# Learned estimates of DFT results for real and hypothetical materials (not first-principles results)

ML-r2SCAN with HSE06 band edges run on MoNi4 on Ge(111) (remark: this method failed a lab check) finished: electron barrier height = 0.62 eV
ML-r2SCAN with HSE06 band edges run on ZrIr3 contact to α-Ga2O3(0001) (remark: this method failed a lab check) finished: electron barrier height = 0.60 eV
ML-r2SCAN with HSE06 band edges run on Na on c-BN(001) (remark: this method failed a lab check) finished: electron barrier height = 2.59 eV
ML-r2SCAN with HSE06 band edges run on YAs on GaN(0001) (remark: this method failed a lab check) finished: electron barrier height = 0.85 eV
ML-r2SCAN with HSE06 band edges run on ZrVSi contact to AlN(0001) (remark: this method failed a lab check) finished: electron barrier height = 2.48 eV
ML-r2SCAN with HSE06 band edges run on YS contact to Ga2AsSb(110) (remark: this method failed a lab check) finished: electron barrier height = 0.27 eV
ML-r2SCAN with HSE06 band edges run on Sc5Si3 contact to Si(110), with Li segregated at the interface (remark: this method failed a lab check) finished: electron barrier height = 0.20 eV
ML-r2SCAN with HSE06 band edges run on AuCu on AlGaN2(10-10) (remark: this method failed a lab check) finished: electron barrier height = 2.18 eV
ML-r2SCAN with HSE06 band edges run on HfRu contact to Si(110) (remark: this method failed a lab check) finished: electron barrier height = 0.41 eV
ML-r2SCAN with HSE06 band edges run on Sc3CoC4 contact to 3C-SiC(110) (remark: this method failed a lab check) finished: electron barrier height = 0.48 eV
ML-r2SCAN with HSE06 band edges run on SrVO3 contact to Ge(110) (remark: this method failed a lab check) finished: electron barrier height = 0.45 eV
ML-r2SCAN with HSE06 band edges run on MgIr2 contact to ZnTe(001) (remark: this method failed a lab check) finished: electron barrier height = 1.11 eV
ML-r2SCAN with HSE06 band edges run on VZn3 contact to CdS(0001) (remark: this method failed a lab check) finished: electron barrier height = 0.07 eV
ML-r2SCAN with HSE06 band edges run on YB12 contact to GaAs(001) (remark: this method failed a lab check) finished: electron barrier height = 0.45 eV
ML-r2SCAN with HSE06 band edges run on ScNi2Ga contact to Si(001), with S segregated at the interface (remark: this method failed a lab check) finished: electron barrier height = 0.25 eV
ML-r2SCAN with HSE06 band edges run on Ti2Ga3 on GaN(0001) (remark: this method failed a lab check) finished: electron barrier height = 0.45 eV